NaBeAgC$_{3}$N$_{4}$ (C2/c) was studied in ML-DD-r2SCANH, where its estimated VBM–CBM gap equals 5.83 eV.

Within ML-r2SCAN+rVV10, non-crystalline W–Te–Se (13 at.% W, 37 at.% Te and 50 at.% Se) (remark: a learned potential made the glass) is found to have an energy of formation of -0.10 eV atom⁻¹.

Within ML-r2SCAN, a (010) slab of Ni$_{2}$HfZrS$_{6}$ (Fdd2) is found to have an E$_{surf}$ of 0.55 J/m².

A (10$\bar{1}$1) slab of SrPd$_{2}$Ag$_{3}$ (P6/mmm) was studied in ML-r2SCAN, where its E$_{surf}$ equals 1.08 J/m².